## In0.875Al0.125P/In0.6875Ga0.3125P interface on GaAs(001)
ML-HSE06+SOC results
remark: this method failed a lab check
valence band discontinuity ΔE_v (positive if higher in In0.875Al0.125P): 0.00 eV

## RhGeAs (P21/c)
ML-r²SCAN+rVV10 results
formation energy per atom: -0.46 eV atom⁻¹

## AgCoVO4 (C2/c)
ML-r²SCAN+U results
hole mass: 3.6 mₑ

## Ba4Sr2Ca3Cu6Cl6O12 (P-1)
ML-r2SCAN meta-GGA results
formation energy per atom: -2.24 eV atom⁻¹